Estimated by a model fitted to DFT

A defect pair of substitutional P on the Si site and substitutional Br on the C site (P<sub>Si</sub>–Br<sub>C</sub>) in 3C-SiC was studied in ML-predicted HSE06 (remark: shallow levels aren't counted), where its (+/0) thermodynamic transition level above the valence band edge equals 2.07 eV. Mn on Hf's site next to Sr on Hf's site in monoclinic HfO2 (P21/c) was studied in ML-HSE06, where its E<sub>bind</sub> (energy cost of separating the pair) for (Mn<sub>Hf</sub>–Sr<sub>Hf</sub>) (q = +1) from Mn<sub>Hf</sub> (q = +1) + Sr<sub>Hf</sub> (q = 0) equals 0.79 eV. As on N's site next to Y on Ga's site in wurtzite GaN (P63mc) was studied in ML-estimated HSE06, where its E<sub>bind</sub> (energy cost of separating the pair) for (As<sub>N</sub>–Y<sub>Ga</sub>) (q = +2) from As<sub>N</sub> (q = +1) + Y<sub>Ga</sub> (q = 0) + h⁺ equals -0.04 eV. Within surrogate HSE06, C on O's site next to La on Ga's site in β-Ga2O3 (C2/m) (remark: shallow levels aren't counted) is found to have a (3+/2+) thermodynamic transition level above the valence band edge of 2.19 eV. Within ML-estimated HSE06, a defect pair of interstitial Na and substitutional N (Na<sub>i</sub>–N<sub>Si</sub>) in Si (remark: shallow levels aren't counted) is found to have a (+/0) thermodynamic transition level above the valence band edge of 0.07 eV.